Learned estimates of DFT results for possibly hypothetical materials (not calculations):

crystal & space group & method & result \\
\hline
MgPd9Al2 & P4/mmm & ML-r2SCAN meta-GGA & plasma frequency along the direction where it is highest 4.89 eV \\
Ba2Ag2NpTe5 & C2/m & ML-r2SCAN shifted to the HSE06 gap & predicted optical absorption onset relative to E$_{g}$ 0.258 eV \\